ML-r2SCAN+U predicts that NbO6SbTi (Pna21, #33) has a ΔEf of -2.66 eV/atom.